# Predictions of a model fitted to DFT for materials that may not exist (not simulated directly)

Calculations on Sn3Ni4PuCl18F6 [No. 2] with ML-r2SCAN+U shifted to the HSE06 gap yield a n (E ∥ c, λ = 589 nm) of 1.83.
Calculations on Sn3GaBi12 [No. 123] with ML-r2SCAN meta-GGA yield a predicted fundamental gap including spin–orbit effects of 0.00 eV.